Within ML-r2SCAN+rVV10, Sn14W6TiKN28 [R3m] is found to have a cell volume per atom of 14.5 Å³ per atom.